Predictions of a model fitted to DFT for possibly hypothetical materials:

Zn3(TaO4)2 (P21/c), Zn on Ta's site | ML-r²SCAN with HSE06 band edges (remark: further charges may be stable) | transition level above valence band (0/-1) 1.39 eV
rhombohedral DyKS2 (R-3m), magnesium replacing dysprosium | ML-r²SCAN+rVV10 with HSE06 band edges (remark: further charges may be stable; 4f levels left out) | transition level above valence band (0/-1) 0.59 eV
trigonal nickel(IV) oxide (P-3m1), iron replacing nickel | ML-HSE06 (remark: further charges may be stable) | transition level above valence band (0/-1) 1.64 eV
tetragonal SnCu2PbSe4 (P4bm), antimony replacing lead | ML-r²SCAN+rVV10 with HSE06 band edges (remark: further charges may be stable) | transition level above valence band (0/-1) 0.65 eV
MgFe2SnO6 (R3), Sn on Fe's site | ML-HSE06 (remark: further charges may be stable) | transition level above valence band (0/-1) 3.52 eV
tetragonal SnMg2SiP4 (I-4), dysprosium replacing tin | ML-HSE06 (remark: further charges may be stable; 4f levels left out) | transition level above valence band (0/-1) 0.37 eV
monoclinic lanthanum diarsenide (P21/c), silicon replacing arsenic | ML-HSE06 (remark: further charges may be stable) | transition level above valence band (0/-1) 0.14 eV
tetragonal InCd2LiS4 (I-42m), indium monovacancy | ML-r²SCAN+rVV10 with HSE06 band edges (remark: further charges may be stable) | transition level above valence band (0/-1) 1.55 eV
rhombohedral Li6KSbO6 (R-3m), nickel replacing lithium | ML-r²SCAN with HSE06 band edges (remark: further charges may be stable) | transition level above valence band (0/-1) 4.77 eV
Rb2WO4 (C2/m), Ru on W's site | ML-r²SCAN with HSE06 band edges (remark: further charges may be stable) | transition level above valence band (0/-1) 3.90 eV
orthorhombic PtNa2Se2 (Cmc21), arsenic replacing selenium | ML-r²SCAN with HSE06 band edges (remark: further charges may be stable) | transition level above valence band (0/-1) 1.12 eV
cubic Be7CdSe8 (F-43m), nitrogen replacing selenium | ML-r²SCAN with HSE06 band edges (remark: further charges may be stable) | transition level above valence band (0/-1) 0.19 eV